Surrogate-model predictions

{"formula": "bixbyite indium(III) oxide", "case": "phosphorus-fluorine pair (P_{In}–F_{i})", "xc": "surrogate HSE06 hybrid DFT", "association energy for P_{In}[+2] + F_{i}[-1] -> (P_{In}-F_{i})[+1] (energy cost of separating the pair) [eV]": 1.11}
{"formula": "polar orthorhombic hafnia", "case": "diffusion of the Be_{Hf}-V_{Hf} complex, -6 charge state", "xc": "ML-r2SCAN meta-GGA", "migration barrier [eV]": 2.01}
{"formula": "monoclinic zirconium dioxide", "case": "fluorine-for-oxygen substitution next to a vanadium interstitial", "xc": "estimated HSE06 hybrid DFT", "association energy for Fermi level at the host's own trapped hole's level (energy cost of separating the pair) [eV]": -0.51}
{"formula": "bulk 2H-tungsten diselenide", "case": "Ti_{i} migration, +2 charge state", "xc": "surrogate r2SCAN meta-GGA", "migration barrier [eV]": 1.58}
{"formula": "wurtzite gallium(III) nitride", "sg": "P63mc, No. 186", "case": "hafnium-gallium pair (Hf_{Ga}–Ga_{i})", "xc": "estimated HSE06 hybrid DFT", "remark": "shallow levels aren't counted", "(0/+2) level relative to the valence band maximum [eV]": 2.83}
{"formula": "zincblende silicon carbide", "case": "antimony-vacancy pair (Sb_{Si}–V_{Si})", "xc": "ML-estimated HSE06 hybrid DFT", "association energy for Sb_{Si}[+1] + V_{Si}[0] -> (Sb_{Si}-V_{Si})[+1] (energy cost of separating the pair) [eV]": 0.25}
{"formula": "α-quartz GeO2", "sg": "P3121", "case": "Si on Ge's site next to interstitial vanadium (V, which isn't a vacancy)", "xc": "ML-HSE06 hybrid DFT", "association energy for neutral defects (energy cost of separating the pair) [eV]": 0.19}
{"formula": "AlN", "sg": "P63mc", "case": "Sb migration by the interstitial mechanism, wurtzite, charge +1", "xc": "ML-predicted r2SCAN meta-GGA", "migration barrier [eV]": 1.19}